Machine-learning estimates, not calculations

- orthorhombic PdSe<sub>2</sub>(001)/rhombohedral Cs<sub>2</sub>O(10-14): ML-r²SCAN+rVV10 W<sub>sep</sub> 0.57 J/m²